Surrogate-model predictions

Within surrogate HSE06, a Mn_Hf substitution beside an Al_Hf substitution in monoclinic HfO2 is found to have a stabilization energy of the pair in Al_Hf(-1) + Mn_Hf(-2) → Al_Hf–Mn_Hf(-3) of -0.2 eV.
Within surrogate HSE06, Na on Zr's site next to a vacancy of O in monoclinic ZrO2 is found to have an equilibrium binding energy at mid-gap of 2.13 eV.
Within surrogate HSE06, As on Al's site next to Ge on Al's site in wurtzite AlN (P63mc) is found to have a fixed-charge binding energy (q = -1) of 0.93 eV.
Within estimated HSE06, the nearest-neighbour pair of the N_i defect and an interstitial H atom in C (Fd-3m) is found to have a reaction energy gain for H_i(0) + N_i(0) → H_i–N_i(0) of 3.65 eV.
Within ML-predicted HSE06, Ge on Si's site next to vanadium (V, which isn't a vacancy) on C's site in 4H-SiC (P63mc) is found to have a complex binding energy (> 0 is attractive) for Ge_Si× + vanadium_C•• → (Ge_Si-vanadium_C)•• of 0.21 eV.
A K atom occupying a Ga site beside B in place of one In atom in InGaZnO4 (P2/m) (an ordered alloy) was studied in ML-HSE06, where its binding energy for all-neutral constituents equals 1.33 eV.
Within ML-estimated HSE06, hafnium substituting for gallium paired with a magnesium atom occupying a gallium site in wurtzite GaN is found to have a binding energy (positive if they attract) (Fermi level at the conduction band's bottom) of 0.54 eV.
Within surrogate HSE06, a complex of interstitial O and substitutional Ge on the Hf site at nearest-neighbour separation in HfZrO4 (Pc) (an ordered alloy) is found to have an energy released by the reaction Ge_Hf(-2) + O_i(-2) → Ge_Hf–O_i(-4) of 0.2 eV.
The C_i defect paired with Zn on the In sublattice at nearest-neighbour distance in bixbyite In2O3 (Ia-3) was studied in ML-HSE06, where its binding energy (positive if they attract) (Zn_In(-1) + C_i(+4) → Zn_In–C_i(+3)) equals 3.08 eV.
Within estimated HSE06, a vacant In site beside Cl replacing an As atom in CuAu-I ordered InGaAs2 (an ordered alloy) is found to have a binding energy in the neutral charge state of 2.72 eV.
Within ML-HSE06, Ag on Si's site next to Ta on Hf's site in HfSiO4 (I41/amd) is found to have a binding energy (positive if they attract) (Fermi level at the valence band's top) of -0.02 eV.
Within ML-HSE06, B substituting for In paired with Si at an In site in cubic InP (F-43m) is found to have a binding energy, neutral complex from neutral partners of -0.09 eV.
Within surrogate HSE06, Al on Zn's site next to Be on Zn's site in zinc-blende ZnSe is found to have a binding energy for Al_Zn(+1) + Be_Zn(0) → Al_Zn–Be_Zn(+1) of 0.07 eV.
The 1NN complex of the C interstitial with one Fe atom in an interstitial position in diamond cubic Si (Fd-3m) was studied in ML-predicted HSE06, where its charge-neutral pair binding energy equals 1.5 eV.
A complex of a vacancy left by a missing Si atom and H at an interstitial site at nearest-neighbour separation in α-quartz SiO2 (P3221) was studied in ML-HSE06, where its binding energy (positive if they attract) (v_Si(0) + H_i(+1) → v_Si–H_i(+1)) equals 1.47 eV.
A nearest-neighbor pair of a Li_i interstitial and C at a N site in β-Si3N4 was studied in ML-predicted HSE06, where its binding energy (positive if they attract) (C_N(0) + Li_i(+1) → C_N–Li_i(+1)) equals 0.07 eV.